Approximate values: calculated results with some random noise added.

Question: For the As(01-12)/monolayer WS2 contact (remark: this method failed a lab check: a barrier's change between two contacts, against spectra), what is the electron barrier height in approximate r2SCAN+rVV10 with HSE06 band edges? Answer: 0.40 eV.
For Sc on Si's site next to Ti on Si's site in 4H-SiC (P63mc), the approximate DFT-HSE06 binding energy Eb (isolated defects minus complex) for neutral pair from neutral constituents is about 0.19 eV.
As for In0.5Ga0.5As on InP(001) with F incorporated interstitially at the interface (impurity sheet density 1.43×10¹⁴ cm⁻²), the energy of segregation to the interface from within InP with approximate DFT-r2SCAN comes out at about -0.17 eV.
Approximate DFT-HSE06 energy of segregation to the interface from within Si0.75Ge0.25 for a substitutional Mg impurity (Ge or Si site) at the Si0.75Ge0.25-on-Si(110) interface (impurity sheet density 1.19×10¹⁴ cm⁻²) (remark: another sort of site lies lower; the alloy is an ordered stand-in): about 0.03 eV.
Approximate r2SCAN+rVV10 with HSE06 band edges puts the conduction-band offset (film minus the substrate) for Fm-3m Li3Sb(111) on I4122 CdAs2(100) at 0.74 eV.
Approximate HSE06 + SOC conduction-band offset (second layer minus the first layer) for the interface of InP with InGaAs (56.25% In), strained to InP (110): about -0.33 eV.
For Al on Zr's site next to W on Hf's site in HfZrO4 (Pc, an ordered alloy), the approximate DFT-r2SCAN (-/2-) charge transition level above the VBM is 4.3 eV.
With approximate r2SCAN+rVV10, the unrelaxed W_sep for monolayer BiOCl on TaS2 is 0.61 J m⁻².
Using approximate DFT-r2SCAN, we find that the E_mig along [0 1 1] for gallium hopping between interstitial positions in diamond-cubic C (Fd-3m, singly positive) is 3.51 eV.
For a system consisting of the H_{i}-Sn_{In} associate in InP, the approximate DFT-HSE06 binding energy Eb (isolated defects minus complex) for neutral pair from neutral constituents is about 0.72 eV.
The lowest energy found at a separation of 3.65 Å relative to the nearest-neighbor pair (charge state 0) for Ca on Ga's site next to Cl on O's site in beta-Ga2O3 (C2/m), according to approximate DFT-r2SCAN, is -0.08 eV.
With approximate r2SCAN+rVV10 with HSE06 band edges, the valence-band offset (bottom layer minus the top layer) for a ZrSe3/HfS2 van der Waals heterostructure (remark: this method failed a lab check: barrier for holes) is -0.99 eV.
For reference, the approximate DFT-HSE06 energy of the highest-lying transition state in which the impurity atom moves for migration of the Ca_{In}–V_{In} pair in InP (net charge -4) (remark: The guest and the vacancy have formal charges of one sign, so they may repel, and be kept together only by the definition) is about 0.82 eV.
When P on Te's site next to a vacancy of Te in ZnTe (F-43m) (remark: the host may rearrange around P_Te–v_Te(-1); P_Te–v_Te can rearrange into a lower defect) is treated with approximate DFT-HSE06, the (+/-) charge transition level below the CBM is 0.40 eV.
This section concerns a Mg_{Hf} center in polar orthorhombic HfO2 (Pca2_1), whose metastable (-/2-) charge transition level above the VBM in approximate DFT-r2SCAN is about -0.03 eV.
As for a SnS/ZrNCl van der Waals heterostructure (remark: unreliable, as it has next to no gap; this method failed a lab check: barrier for holes), the valence-band offset (bottom layer minus the top layer) with approximate r2SCAN+rVV10 with HSE06 band edges comes out at -2.1 eV.
The approximate DFT-r2SCAN impurity-vacancy binding energy (positive for attraction) for migration of the Zn_{Pt}–V_{Pt} pair in Pt is about 0.0 eV.
For manganese hopping between interstitial positions in zircon-type ZrSiO4 (I4_1/amd, triply positive, unpaired electrons: 4), the approximate DFT-HSE06 E_mig along [0 0 1] is 0.84 eV.
